Calculated results with some random noise added

Crystal	Space group	Case	Functional	Remark	(0/-) CTL above the VBM [eV]
zincblende ZnS	F-43m	vacancy on the Zn sublattice neighboring Ag incorporated on the Zn sublattice (V_Zn–Ag_Zn)	approximate HSE06	the host may rearrange around Ag_Zn–v_Zn(0); Ag_Zn–v_Zn can rearrange into a lower defect	0.57